Approximate values: calculated results with some random noise added.

Based on approximate HSE06, the transition level ε(+2/+1) measured down from the CBM for a vacancy on the O sublattice neighboring substitutional Ca on the La site in rhombohedral AlLaO₃ (#167) is estimated at about 5.50 eV.
In the case of substitutional Te on Ge or Si sites at the Ge/Si₀.₂₅Ge₀.₇₅(001) interface (2D concentration of 1.59×10¹⁴ atoms per cm²) (remark: the alloy is an ordered stand-in), the interface segregation energy with respect to a bulk-like site in Si₀.₂₅Ge₀.₇₅ from approximate HSE06 is 0.0 eV.
In approximate r²SCAN+rVV10, the interfacial work of separation associated with a film of CaMnO₃(001) on Te(10-10) is 0.68 J m-2.
For a FeNi(100)/CoCr₂O₄(110) Schottky contact (remark: this method failed a lab check: a barrier's change between two metals on one substrate), the electron barrier height at the approximate r²SCAN+rVV10 with HSE06 band edges level of theory is about 2.3 eV.
